According to ML-HSE06+SOC, the junction between AlₓGa₁₋ₓAs (x = 0.1875) and In₀.₄₃₇₅Ga₀.₅₆₂₅As₀.₅P₀.₅ grown on In₀.₂₅Al₀.₇₅As(001) has a predicted second layer's gap of 1.26 eV.
According to ML-HSE06+SOC, the junction between Hg₀.₃₁₂₅Cd₀.₂₅Mg₀.₄₃₇₅S₀.₆₈₇₅Se₀.₃₁₂₅ and HgₓMg₁₋ₓSe (x = 0.25) grown on GaSb(001) has a predicted second layer's gap of 2.06 eV.